Machine-learning estimates, not calculations

Task: estimate the ML-predicted r2SCAN+rVV10 result for CaF2(110)/DyCl3(010).
Answer: work of interfacial separation 0.24 J m-2

Task: estimate the ML-predicted r2SCAN+rVV10 result for HoMg(110)/Rb3AuO(100) (remark: this method failed a lab check: work of separation).
Answer: work of interfacial separation 1.24 J m-2

Task: estimate the ML-predicted r2SCAN+rVV10 result for FeCo(110)/Sr3Sn2O7(100) (remark: this method failed a lab check: work of separation).
Answer: work of interfacial separation 0.74 J m-2

Task: estimate the ML-predicted r2SCAN+rVV10 result for Im-3m Cr(100) on Pm-3m ZrRh3(111).
Answer: work of interfacial separation 3.87 J m-2

Task: estimate the ML-predicted r2SCAN+rVV10 result for Au(001) on Sb2O3(100) (valentinite structure) (remark: this method failed a lab check: a work of adhesion's change between two substrates).
Answer: work of separation (WoS) 0.62 J m-2

Task: estimate the ML-predicted r2SCAN+rVV10 result for R-3m Sr2NBr(0001) on F-43m ZnSe(111)A.
Answer: work of interfacial separation 0.86 J m-2

Q: What does ML-predicted r2SCAN+rVV10 give for Zn3Mo2O9(001)/RbTbSe2(10-14)?
A: The work of interfacial separation is 0.63 J m-2.

Task: estimate the ML-predicted r2SCAN+rVV10 result for ZrNi3(0001)/ZrRu(111).
Answer: work of interfacial separation 4.05 J m-2

Q: What does ML-predicted r2SCAN+rVV10 give for Ta2N(10-10)/Al(111)?
A: The work of interfacial separation is 3.14 J m-2.

Q: What does ML-predicted r2SCAN+rVV10 give for NbTe4(100)/Bi2O2Te(101) (remark: this method failed a lab check: work of separation)?
A: The work of interfacial separation is 0.38 J m-2.

Task: estimate the ML-predicted r2SCAN+rVV10 result for TaB2(0001)/TaBO4(100) (remark: this method failed a lab check: work of separation).
Answer: work of interfacial separation 2.26 J m-2

Q: What does ML-predicted r2SCAN+rVV10 give for Cu2SnS3(010)/KMgH3(110)?
A: The work of interfacial separation is 1.12 J m-2.

Q: What does ML-predicted r2SCAN+rVV10 give for Mo2N(001)/MgSb2O6(100) (remark: this method failed a lab check: work of separation)?
A: The work of interfacial separation is 2.67 J m-2.

Q: What does ML-predicted r2SCAN+rVV10 give for NbIr3(100)/TaNi3(010)?
A: The work of interfacial separation is 5.22 J m-2.

Q: What does ML-predicted r2SCAN+rVV10 give for TaNi3(100)/Ni2B(101)?
A: The work of interfacial separation is 4.51 J m-2.

Task: estimate the ML-predicted r2SCAN+rVV10 result for Rh(100)/KSnAs(10-10) (remark: this method failed a lab check: work of separation).
Answer: work of interfacial separation 2.25 J m-2

Q: What does ML-predicted r2SCAN+rVV10 give for LiO(11-20)/RbHoSe2(0001)?
A: The work of interfacial separation is 0.46 J m-2.

Q: What does ML-predicted r2SCAN+rVV10 give for BaCu4S3(011)/KLuS2(10-14)?
A: The work of interfacial separation is 0.85 J m-2.

Task: estimate the ML-predicted r2SCAN+rVV10 result for CoGe2(111)/Pt2Si3(10-10).
Answer: work of interfacial separation 2.05 J m-2

Task: estimate the ML-predicted r2SCAN+rVV10 result for TiO2(110) (P4_2/mnm)/InGaO3(0001).
Answer: work of interfacial separation 0.63 J m-2

Task: estimate the ML-predicted r2SCAN+rVV10 result for CaCd2P2(10-11)/hexagonal GaN(10-10).
Answer: work of interfacial separation 1.14 J m-2

Q: What does ML-predicted r2SCAN+rVV10 give for Pnma PtGe(011) on R-3m TlErS2(0001) (remark: this method failed a lab check: work of separation)?
A: The work of interfacial separation is 0.38 J m-2.

Task: estimate the ML-predicted r2SCAN+rVV10 result for Sr(111) bonded to BeO(11−20) (remark: this method failed a lab check: a work of adhesion's change between two substrates).
Answer: work of separation (WoS) 0.45 J m-2

Task: estimate the ML-predicted r2SCAN+rVV10 result for DyNiSb(110)/K2O(110).
Answer: work of interfacial separation 1.82 J m-2